Estimated by a model fitted to DFT

estimated r2SCAN+rVV10 gives Pm-3m VRh3(100) on Fd-3m Ca2Ta2O7(100) (remark: this method failed a lab check: work of separation) an interfacial work of separation of 1.51 J/m2.
estimated r2SCAN+rVV10 predicts that NbIr(101) on top of SrPd2(111) has an interfacial work of separation of 2.58 J/m2.
estimated r2SCAN+rVV10 predicts that PdTe(10-10) on top of LaLuO3(001) (remark: this method failed a lab check: work of separation) has an interfacial work of separation of 0.87 J/m2.
estimated r2SCAN+rVV10 gives NaHoS2(10-14) on top of TeO2(110) an interfacial work of separation of 0.69 J/m2.
estimated r2SCAN+rVV10 gives NdCd(111) on top of LuPd(110) an interfacial work of separation of 2.05 J/m2.
estimated r2SCAN+rVV10 gives β-Co(111) on top of LaSeF(0001) (remark: this method failed a lab check: work of separation) an interfacial work of separation of 1.01 J/m2.
estimated r2SCAN+rVV10 predicts that Pt3Si(11-1) on top of Hf(0001) has an interfacial work of separation of 5.39 J/m2.
estimated r2SCAN+rVV10 predicts that Mo2N(001) on top of CoPt(001) has an interfacial work of separation of 3.66 J/m2.